# A fitted model's guesses for real and hypothetical materials (not calculations)

[ML-r²SCAN+rVV10] Bi(0001) on Zr-ended SrZrO3(101) (orthorhombic perovskite structure) (remark: this method failed a lab check): interface separation energy = 0.43 J/m²
[ML-r²SCAN+rVV10] fluorite-structured BaF₂ (110)/Cu (111) interface (remark: this method failed a lab check): interface separation energy = 0.38 J/m²
[ML-r²SCAN+rVV10] zircon-structured YVO₄ (100)/W (110) interface (remark: this method failed a lab check): interface separation energy = 1.44 J/m²
[ML-r²SCAN+rVV10] YB-ended aluminium diboride-structured YB₂ (112̄1)/Mo (110) interface (remark: this method failed a lab check): interface separation energy = 3.84 J/m²
[ML-r²SCAN+rVV10] C40-structured TaSi₂ (0001)/Pt (001) interface (remark: this method failed a lab check): interface separation energy = 5.43 J/m²
[ML-r²SCAN+rVV10] MnP-structured NiGe (011)/Ga (010) interface (remark: this method failed a lab check): interface separation energy = 1.96 J/m²
[ML-r²SCAN+rVV10] K-ended cubic perovskite-structured KMgF₃ (001)/CuPd (110) interface (remark: this method failed a lab check): interface separation energy = 0.39 J/m²
[ML-r²SCAN+rVV10] Cu(111) on Ti-ended CaTiO3(010) (orthorhombic perovskite structure) (remark: this method failed a lab check): interface separation energy = 1.09 J/m²
[ML-r²SCAN+rVV10] M′-fergusonite-structured YTaO₄ (010)/Au (111) interface (remark: this method failed a lab check): interface separation energy = 0.51 J/m²
[ML-r²SCAN+rVV10] Pt(001) on MoO2(−101) (tugarinovite structure) (remark: this method failed a lab check): interface separation energy = 1.57 J/m²
[ML-r²SCAN+rVV10] CuAu(101) on LaScO3(010) (orthorhombic perovskite structure) (remark: this method failed a lab check): interface separation energy = 1.18 J/m²
[ML-r²SCAN+rVV10] K(110) on WSi2(101) (molybdenum disilicide structure) (remark: this method failed a lab check): interface separation energy = 1.28 J/m²